Predictions of a model fitted to DFT for possibly hypothetical materials (not first-principles results).

With ML-r2SCAN+rVV10, we obtain for CeO$_{2}$(110) [Fm$\bar{3}$m] on top of PbS(001) [P4/nmm] (remark: this method failed a lab check) a work of separation (WoS) of 0.60 J m-2.

Calculations on amorphous gallium-germanium-sulfur (17 at.% Ga, 18 at.% Ge and 65 at.% S) with ML-r2SCAN+D3 (remark: a learned potential made the glass) yield a predicted bandgap without tail states of 2.18 eV.

With ML-r2SCAN+rVV10 with HSE06 band edges, we obtain for the BaTe(100) [Fm$\bar{3}$m]/AlSb(110) [F$\bar{4}$3m] heterointerface a valence band step from the substrate to the film of -0.81 eV.

With ML-DD-RSH-CAM, we obtain for V$_\text{P}$ in Zn$_{2}$Sn$_{2}$As$_{3}$P (Pc) (remark: further charges may be stable) an E(+1/0) - E$_{VBM}$ of 0.42 eV.